Nb9Al3ZnGa3Co2 in No. 6 was studied in ML-r2SCAN, where its net magnetization equals 0.000 μB/atom.